Machine-learning estimates, not calculations

estimated r2SCAN+rVV10 run on face-centered cubic Au(111)/rhombohedral CuGaO2(01-12) interface (remark: this method failed a lab check: work of separation) finished: separation work = 1 J/m²
estimated r2SCAN+rVV10 run on cubic InP(100)/cubic CdSe(110) interface finished: separation work = 0.7 J/m²